Machine-learned estimates follow: all values approximate what the named method would give, and none is a calculation or measurement. Some random noise has been added.

For the segregation energy (best interface site versus semiconductor bulk, negative values favour pile-up) of a single Pt interstitial at an interface site in the PtGe2/Si(001) stack (remark: an idealized interface), estimated r2SCAN yields -1.73 eV.
Property: best-site segregation energy; system: an interface between TaSi2 and Ge(111) containing interstitial W (remark: an idealized interface); estimated r2SCAN value: -3.77 eV.
Applied to an interface between YPd3 and Si(001) containing the Be_Si substitutional defect (remark: an idealized interface), estimated r2SCAN gives the segregation energy (dopant energy at the best interface site minus that inside the semiconductor) as -1.4 eV.
The estimated r2SCAN prediction for the interface segregation energy (referenced to the dopant inside the semiconductor, negative if the best interface site attracts it) of the C49-TiSi2/SiGe(001) interface with an interstitial O atom (remark: an idealized interface) is -1.4 eV.
If you need the interfacial segregation energy for Sb substituting for Si at the junction of HfIr3 and Si(001) (remark: an idealized interface), estimated r2SCAN gives about -1.01 eV.
The estimated r2SCAN prediction for the segregation energy (negative when the best interface site is more stable than a site inside the semiconductor) of an interstitial Pd atom placed at the WSi2 (MoSi2 type)-on-Si(001) interface (remark: an idealized interface) is about -1.75 eV.
Next is the Zn_i defect at the buried interface of RhGe-covered Si(001) (remark: an idealized interface), where estimated r2SCAN puts the segregation energy (minimum dopant energy over interface sites minus its energy within the semiconductor) at -2.02 eV.
Density functional theory with estimated r2SCAN puts the bulk-to-interface transfer energy (dopant energy at the best interface site minus that in the semiconductor) for a substitutional C atom in the interfacial region of Ta2AlC/Si(001) (remark: an idealized interface) at -1.2 eV.
